Surrogate-model predictions

P4/mmm CuAu(101) on Pmmn Cu3Sn(100) by ML-estimated r2SCAN+rVV10 → work of separation 2.33 J/m²